Approximate values: calculated results with some random noise added.

Density functional theory with approximate HSE06 puts the acceptor level (0/1-) above Ev for a Si_In-Vac_Ga pair in CuAu-I ordered As₂GaIn (ordered alloy phase) (remark: Si_In–v_Ga(0) may not be converged; Si_In–v_Ga can rearrange into a lower defect) at about -0.1 eV.
The approximate r2SCAN+rVV10 data give the reversible work per unit area to separate the interface into two free surfaces for a Sc(0001)/Hf-terminated HfB₂(0001) stack as 4.0 J m⁻².
Modelling Ga on Si's site next to Ga on Si's site in diamond cubic Si (Fd-3m) with approximate r2SCAN, one finds that the lowest total energy found for defects 3.85 Å apart minus that of the nearest pair in the -2 charge state is about -0.3 eV.
The approximate HSE06 prediction for the metastable double donor level (2+/1+) below Ec of a Mg_Ga-Vac_As pair in AsGa is 1.6 eV.
Within the approximate r2SCAN+rVV10 approximation, the reversible work per unit area to separate the interface into two free surfaces for a CuZn(110)/N-terminated tungsten carbide-type TaN(101̄2) stack takes the value about 1.50 J m⁻².
For reference, the approximate r2SCAN grain boundary segregation energy per defect for the Σ = 11 (113) boundary in iridium with phosphorus segregated to the large-volume substitutional site in a supercell 2 times the base cell is -0.8 eV.
The approximate r2SCAN functional places the metastable triple acceptor level (2-/3-) above Ev for a Ga_Al-Ge_Al pair in sapphire (Al₂O₃) (remark: some electrons of Ga_Al–Ge_Al(-3) may be the host's own) at about 7.39 eV.
When a Mg_Hf-Cuᵢ pair in monoclinic HfO₂ (P2₁/c) is treated with approximate HSE06, the transition level (1-/3-) above Ev is about 5.34 eV.
The band offset CBM(PtSeTe) − CBM(HfNI) that approximate r2SCAN+rVV10 with HSE06 band edges assigns to the 2D heterostructure PtSeTe/HfNI is 0.48 eV.
When the 2D heterostructure HfSe₃/CdI₂ is treated with approximate r2SCAN+rVV10 with HSE06 band edges, the band offset CBM(HfSe₃) − CBM(CdI₂) is about -0.64 eV.
For the energy change on segregation from the bulk for the a-Ti₀.₅₀Si₀.₅₀/Si contact with Si-site S in the film (wide sample #4, site #1, neighbors 2 × Ti, 4 × Si), the approximate r2SCAN (Ansatz, on VASP's structure, force limit: 0.015) value is about -2.96 eV.
Based on approximate HSE06, the migration energy for two-dimensional diffusion in the (0 1 0) plane for Hf-vacancy-assisted migration of Hf-site La in orthorhombic HfO₂ (Pca2₁, polar orthorhombic, q=-5) (remark: The r2SCAN search in 96 sites also met a path whose top is at only about 2.7 eV) is estimated at about 3.4 eV.
Approximate r2SCAN | diffusion of interstitial Sb in monoclinic O₂Zr (P2₁/c, monoclinic, q=+5) (remark: r2SCAN's barrier changed by -0.31 eV from the smaller supercell to the larger, so it may not be converged in the cell's size) | E_mig along [1 0 1] | 2.34 eV
Approximate r2SCAN (VASP, on a learned potential's structure, cutoff ev: 450, mesh ang: 32, semicore: True) predicts the grain boundary segregation energy per defect for Mo Σ3(111) with substitutional S at the expanded GB site to be about -2.4 eV.
